crystal, symmetry, case, theory, remark, result
Mn2Cr8In5Se4S16, #38, -, ML-r2SCAN meta-GGA, -, ωp 0.85 eV
LaSi2, #63, -, ML-r2SCAN meta-GGA, -, mean linear CTE at 300 K 13.1 ×10⁻⁶ K⁻¹
CrSO4·3H2O, #9, -, ML-r2SCAN+U, -, mh* 26.2 m₀
Nb3NiAl3Si2, #189, -, ML-r2SCAN meta-GGA, -, bulk resistivity at room temperature 61 uOhm cm
1L TiS3 in contact with IrTe2, -, -, ML-r2SCAN+rVV10, -, ideal work of separation (unrelaxed) 0.33 J m-2
melt-quenched amorphous 49.3Y2O3–50.7SiO2 (mol%), -, -, ML-r2SCAN with HSE06's shift, a learned potential made the glass; this method failed a lab check, estimated optical gap E_opt from Tauc extrapolation 5.92 eV
FrBrF4, C2/c, -, ML-r2SCAN meta-GGA, -, effective mass of electrons 4.9 m₀
melt-quenched amorphous Si0.62Al0.38O0.905N0.603, -, -, an ML model of a learned potential, -, mass density 2.77 g/cm^3
Ti3Nb2GeN4, #166, -, ML-r2SCAN meta-GGA, -, estimated bandgap 0.00 eV
film of YGe on O-terminated diamond(110), -, -, ML-r2SCAN with HSE06 band edges, this method failed a lab check, φBn 3.28 eV
orthorhombic Sr2Si(100) with a monoclinic Cu2SnS3(010) overlayer, -, -, ML-r2SCAN+rVV10 with HSE06 band edges, -, valence-band edge of the film above that of the substrate -0.35 eV
tetragonal CuInS2(110) with a rhombohedral InGaZnO4(11-20) overlayer, -, -, ML-r2SCAN+rVV10 with HSE06 band edges, -, valence-band edge of the film above that of the substrate -1.87 eV
amorphous Ti50Sb28La22 oxynitride with 34% N, -, -, ML-r2SCAN meta-GGA, a learned potential made the glass, energy of formation per atom -2.13 eV per atom
1L MoSi2N4 in contact with graphite, -, -, ML-r2SCAN+rVV10 with HSE06 band edges, this method failed a lab check, φBn 0.98 eV
Ca2Pb3O8, C2/m, La on Pb's site, ML-HSE06 hybrid DFT, further charges may be stable, E(0/1+) - E_VBM 0.74 eV
Ca2Y3Sn8As4Pd5, #1, -, ML-r2SCAN meta-GGA, -, E_form -0.76 eV per atom
Te2Se2O3, P21, -, ML-r2SCAN+rVV10, -, E_form -0.63 eV per atom
a-Dy0.9Si0.1O1.33N0.15/4H-SiC, -, -, ML-r2SCAN with hybrid band edges, a learned potential made the glass; this method failed a lab check; 4f levels left out, conduction band discontinuity (barrier for electrons) 0.27 eV
Tb2AgAlS5, Cmc21, -, ML-r2SCAN meta-GGA, -, ion-clamped dielectric constant 6.91
HfGe2O, #11, -, ML-QSGW, -, estimated bandgap 0.59 eV
CaAc2Ta2O9, #36, -, ML-r2SCAN and r2SCAN+rVV10, -, static relative permittivity 45.0
fcc Pt(100)/B2 TiRe(100) interface, -, -, ML-r2SCAN+rVV10, this method failed a lab check, ideal work of separation 5.96 J m-2
RbYTe2, #166, -, ML-r2SCAN+rVV10, -, "Tr(κL)/3 of the isotopically pure material at 300 K (BTE, r2SCAN functional) 2.93 W m-1 K-1"
Hf(0001) on BeAl2O4(101) (olivine structure), -, -, ML-r2SCAN+rVV10 with HSE06 band edges, -, φBn 3.73 eV